In place of calculations or measurements, all entries below give a machine-learned model's estimate of what the named method would yield. Some random noise has been added.

ML-predicted HSE06 defect binding energy (pair and separate parts all uncharged, positive means bound) for a single Na atom replacing Al and Mn substituting for La in adjacent positions in the rhombohedral LaAlO3 lattice: about 0.6 eV.
[ML-predicted r2SCAN+rVV10] The relaxed separation energy per unit area for a layer of TiN(001) on a substrate of Ti-ended Ti3SiC2(0001) (312 MAX structure) with 0.09 ML of C sandwiched between them (remark: this method has passed no lab check, and failed one on pairs that react) is 2.50 J/m2.
This section concerns an extra Au atom between lattice sites at an interface site in the Lu3Si5/Ge(111) stack (remark: an idealized interface), whose best-site segregation energy in ML-predicted r2SCAN is -3.69 eV.
The separation energy per unit area (after relaxation, impurity kept on the side that minimizes the energy) obtained with ML-predicted r2SCAN+rVV10 for Fe(110)/monoclinic tungsten trioxide-type WO3(001) with 0.56 ML of N between film and substrate (remark: this method failed a lab check: a work of adhesion's change between two substrates) is 0.66 J/m2.
